Rough figures, taken from calculations and perturbed at random

compound & system & method & pairing energy for neutral pair from neutral constituents (> 0 is attractive) [eV] \\
\hline
ferroelectric orthorhombic HfO2 & Si–Ti defect pair (SiHf–TiHf) & approximate HSE06 & 0.34 \\